MgF2(110)/BaWO4(001) heterojunction; ML-r²SCAN+rVV10 with HSE06 band edges; VBM of MgF2 relative to BaWO4 -2.13 eV
BaZn2N2 in I4/mmm, (103) surface; ML-r²SCAN+rVV10; VBM depth below vacuum 3.03 eV
C3N6Y2 in R-3c; ML-r2SCAN (remark: without LO-TO splitting); ω_max(Γ) 2216 1/cm
B20Be5Nb20Ni5Si6Ti4 in P4mm; ML-r2SCAN; bulk modulus B 238 GPa
orthorhombic BaTiO3(100) on a CaB2O4(001) substrate; ML-r²SCAN+rVV10 (remark: this method failed a lab check); work of separation per unit area 0.96 J m-2
amorphous Sb42Ge18S40; ML-r²SCAN+rVV10 (remark: a learned potential made the glass); Young's modulus (Y) 27.3 GPa
non-crystalline (Ta2O5)0.315(Nb2O5)0.26(TiO2)0.331(ZrO2)0.094; ML-r²SCAN+rVV10 (remark: a learned potential made the glass); Young's modulus (Y) 88 GPa
InP/In0.25Ga0.75As0.25Sb0.75 heterojunction, strained to In0.4375Ga0.5625As (001); ML-HSE06 + spin-orbit coupling (remark: this method failed a lab check); CBM of In0.25Ga0.75As0.25Sb0.75 relative to InP 0.23 eV
Mn2Sc3O8 in C2/m; ML-r²SCAN+U and HSE06; static relative permittivity 19.3
1L MoSe2 contacted by IrO2(110); ML-r²SCAN+rVV10; rigid work of separation 0.51 J m-2
film of Cd3Ti on Al2O3; ML-r2SCAN (remark: a learned potential made the glass); unrelaxed work of adhesion 0.98 J m-2
MnTiO4 in Cmmm; ML-r²SCAN, with HSE06's ε∞; static relative permittivity 60.0